Rough figures, taken from calculations and perturbed at random

We ran approximate HSE06 on Si on the Al site next to substitutional Zr on the Al sublattice in sapphire (Al2O3) and found that its complex binding energy with E_F at the valence band's top is -0.85 eV.
When a vacant Ga site adjacent to N on the As sublattice in zinc-blende GaAs is calculated with approximate HSE06 (remark: v_Ga can rearrange into a lower defect), the binding energy with the Fermi level at the valence band's top is 0.28 eV.
We ran approximate HSE06 on B on the C sublattice paired with a single B atom replacing C at nearest-neighbour distance in diamond and found that its binding energy with pair and constituents neutral is 2 eV.
We ran approximate HSE06 on the nearest-neighbour configuration of one F atom in place of a host O atom and a vacancy left by a missing O atom in rutile SnO2 (P42/mnm) and found that its energy lowering upon pairing, F_O(+1) + v_O(+2) → F_O–v_O(+3) is -0.82 eV.
We ran approximate HSE06 on a single N atom replacing O immediately neighbouring the V_Ga defect in InGaZnO4 (P2/m) (an ordered alloy) (remark: the host may rearrange around N_O–v_Ga(+1); the host may rearrange around v_Ga(0); v_Ga can rearrange into a lower defect) and found that its energy released by the reaction N_O(+1) + v_Ga(0) → N_O–v_Ga(+1) is 5.16 eV.
When La on Hf's site next to Si on Hf's site in monoclinic HfO2 is calculated with approximate HSE06, the binding energy (positive if they attract) (La_Hf(0) + Si_Hf(0) → La_Hf–Si_Hf(0)) is 1.58 eV.
We ran approximate HSE06 on the first-neighbour pair formed by Fe on the Ga sublattice and the Ga monovacancy in wurtzite GaN and found that its binding energy associated with Fe_Ga(0) + v_Ga(0) → Fe_Ga–v_Ga(0) is 0.55 eV.
When Mg replacing a Hf atom beside Al replacing a Hf atom in Hf0.5Zr0.5O2 in hafnia's polar orthorhombic form, with Hf and Zr in alternate (001) planes is calculated with approximate HSE06 (remark: the host may rearrange around Al_Hf–Mg_Hf(0); the host may rearrange around Mg_Hf(0)), the complex binding energy, Al_Hf(0) + Mg_Hf(0) → Al_Hf–Mg_Hf(0) is 1.53 eV.
We ran approximate HSE06 on a Nb atom occupying a Zr site paired with a V_O vacancy in monoclinic ZrO2 and found that its binding energy (positive if they attract) (Nb_Zr(-1) + v_O(0) → Nb_Zr–v_O(-1)) is 0.22 eV.
When C on Si's site next to interstitial Cl in diamond cubic Si is calculated with approximate HSE06, the fixed-charge binding energy for C_Si(0) + Cl_i(+1) → C_Si–Cl_i(+1) is 0.47 eV.
We ran approximate HSE06 on the Si_Ga substitutional defect and the Hf-on-Ga substitution on neighbouring sites in β-Ga2O3 (C2/m) and found that its binding energy with pair and constituents neutral is 0.83 eV.
We ran approximate HSE06 on substitutional titanium on the aluminum sublattice paired with a Zr_Al substitution in 2H-AlN and found that its defect-pair binding energy for Ti_Al(+1) + Zr_Al(+1) → Ti_Al–Zr_Al(+2) is -0.57 eV.
We ran approximate HSE06 on La substituting for Ca in the first coordination shell of O at a site normally held by F in fluorite CaF2 (remark: the host may rearrange around La_Ca–O_F(+2); the host may rearrange around O_F(+1)) and found that its complex binding energy, La_Ca(+1) + O_F(+1) → La_Ca–O_F(+2) is -0.26 eV.
We ran approximate HSE06 on yttrium replacing a hafnium atom paired with a missing oxygen atom in HfSiO4 (I41/amd) and found that its complex binding energy for total charge -2 is -0.05 eV.
When a nearest-neighbor pair of a Si vacancy and Cl substituting for C in 4H-SiC (P63mc) is calculated with approximate HSE06 (remark: v_Si can rearrange into a lower defect), the energy lowering upon pairing, Cl_C(+3) + v_Si(-1) → Cl_C–v_Si(+2) is 4.7 eV.
We ran approximate HSE06 on cadmium at a gallium site next to substitutional magnesium on the gallium sublattice in cubic GaP and found that its complex binding energy, Cd_Ga(-1) + Mg_Ga(-1) + h⁺ → Cd_Ga–Mg_Ga(-1) is 0.21 eV.